# Learned estimates of DFT results for materials that may not exist

SrMn3O4 (Pnma, no. 62)
functional: ML-r2SCAN
electronic permittivity: 4.5